# A fitted model's guesses for materials that may not exist (not simulated directly)

Calculations on a dimolybdenum boride/CdZnTe2(001) stack with ML-r2SCAN yield an interface energy E_int of 1.67 J m⁻².

Calculations on the (131) surface of NaZr2N3 in C2/m with ML-r2SCAN yield an E_vac − E_VBM of 4.06 eV.

With ML-r2SCAN, we obtain for Hf3V/a-ZrO2, interfacial oxygen 4.5 nm⁻² (remark: a learned potential made the glass) an unrelaxed work of adhesion of 4.05 J m⁻².

With ML-r2SCAN+rVV10 with HSE06 band edges, we obtain for a zinc aluminum telluride (100)/CZTS(001) heterostructure, fit 2 a valence band offset of ZnAl2Te4 with respect to Cu2ZnSnS4 of -0.74 eV.